# A fitted model's guesses for materials that may not exist (not simulated directly)

When amorphous silicon yttrium oxynitride (Y/(Si+Y) = 0.07, N/(N+O) = 0.14) is calculated with an ML model of a learned potential, the density is 2.54 g/cm³.

We ran ML-r2SCAN+rVV10 with HSE06 band edges on Fm-3m Al(100) on a P4/mmm Ca3BN3(110) substrate (remark: this method failed a lab check) and found that its electron barrier is 0.12 eV.

We ran ML-r²SCAN on IrY2LiO6 (P63/mmc, #194) (calculated at 300 K) and found that its isotopically pure lattice thermal conductivity is 3.7 W/(m K).

We ran an ML model of a dielectric-dependent hybrid with spin–orbit coupling on the Sr0.5Ca0.5SnO3/Ba0.5Sr0.5TiO3 interface, (001) orientation, at the in-plane lattice constant of La0.5Y0.5ScO3 (remark: this method failed a lab check) and found that its electron barrier from the first layer into the second is -0.36 eV.